Within ML-r2SCAN meta-GGA, ordered AcTe0.5Se0.5 (Fd-3m, cubic) is found to have a predicted band gap of 0.00 eV.
Fe(110) deposited on Y2O3(110) was studied in ML-r2SCAN+rVV10 with HSE06 band edges, where its electron barrier equals 1.98 eV.
Within ML-r2SCAN meta-GGA, amorphous Si0.69Sr0.19Zr0.07Al0.05OxNy (N/(N+O) = 0.2) (remark: a learned potential made the glass) is found to have a static dielectric constant of 7.9.
Within ML-r2SCAN+rVV10, the (100) surface of Hf6As5Te (C2/m) is found to have a work function of 3.74 eV.
Within ML-r2SCAN meta-GGA, Cs2AuBi (P21/m) is found to have an electronic permittivity of 7.19.
Within ML-r2SCAN+rVV10, the rhombohedral LaCuO2(11-20)/TiO2(100) (P4_2/mnm) interface (remark: this method failed a lab check) is found to have a work of separation of 0.65 J/m².
amorphous S54Ga46 was studied in ML-r2SCAN meta-GGA (remark: a learned potential made the glass), where its static dielectric constant equals 11.5.
Within ML-r2SCAN+rVV10, the HfOTe4 bilayer (remark: this method failed a lab check) is found to have a work of separation of 0.338 J/m².
Within ML-r2SCAN meta-GGA, Sn8InAu6Li (P3m1, trigonal) is found to have a plasma frequency of 5.22 eV.
PbTeO4 (Pbcm) (at 300 K) was studied in ML-r2SCAN meta-GGA, where its isotopically pure lattice thermal conductivity equals 1.63 W/(m K).
the orthorhombic Si2N2O(100)/cubic CdSe(110) interface was studied in ML-r2SCAN+rVV10 (remark: this method failed a lab check), where its work of separation equals 1.60 J/m².
Within ML-HSE06 hybrid DFT, LiGeSbO3 (P6_3, hexagonal) is found to have a static dielectric constant of 7.4.
GaHgMn2(102) (P4/mmm, tetragonal) was studied in ML-r2SCAN meta-GGA, where its work function equals 4.32 eV.
the Cu3Te2O6I2 bilayer was studied in ML-r2SCAN+rVV10 (remark: this method failed a lab check), where its work of separation equals 0.266 J/m².
Within ML-r2SCAN+rVV10 with HSE06 band edges, Pmn21 Ag3PSe4(010) on Cmcm AgCuS(110) is found to have a valence offset (film less substrate) of -0.67 eV.
LiLaC2O6 (C2/c, monoclinic) was studied in ML-r2SCAN meta-GGA, where its electronic permittivity equals 2.98.
Within ML-r2SCAN meta-GGA, Re2CaO8 (I-4, tetragonal) is found to have a predicted band gap of 4.17 eV.
a Hf2Au/CdSe(0001) Schottky junction was studied in ML-r2SCAN meta-GGA, where its interface energy equals -0.14 J/m².
The (110) surface of Hf2Zn2Hg (P4/mbm) was studied in an ML model of the study of adsorption in HSE06 (starting from r2SCAN's structures), where its adsorption energy of H by HSE06 equals -1.06 eV.
Within ML-r2SCAN meta-GGA, Ga2Ta3Hf (P-6m2, hexagonal) is found to have a plasma frequency of 3.60 eV.
amorphous S37Ge25Te25Sb13 was studied in ML-r2SCAN+D3 (remark: a learned potential made the glass), where its formation energy equals -0.13 eV/atom.
C14H11NZn (P2_1, monoclinic) was studied in ML-r2SCAN+rVV10, where its bulk modulus equals 12.3 GPa.
the a-SiO2/a-HfO2 interface with Be–Mo oxide interlayer (cation ratio 75:25) was studied in ML-r2SCAN meta-GGA (remark: a learned potential made the glass; this method failed a lab check; the HfO2 is largely crystalline), where its threshold shift equals 0.077 V.
an Au(111) contact to monolayer GaSe was studied in ML-r2SCAN+rVV10 with HSE06 band edges (remark: this method failed a lab check), where its electron barrier equals 1.03 eV.